Surrogate-model predictions

crystal; system; functional; result
θ-Al2O3; complex of a vacancy on the O sublattice and the Sr-on-Al substitution at nearest-neighbour separation; ML-estimated HSE06; binding energy of the pair in charge state -1 0.98 eV
bixbyite Sc2O3; Mn atom at an interstitial site with charge +2; estimated r2SCAN; diffusion barrier 1.11 eV